Estimated by a model fitted to DFT

With ML-estimated HSE06, we obtain for Na replacing a Hf atom next to a V_O vacancy in monoclinic HfO2 (space group P21/c) a binding energy for Na_Hf(-3) + v_O(0) → Na_Hf–v_O(-3) of 0.26 eV.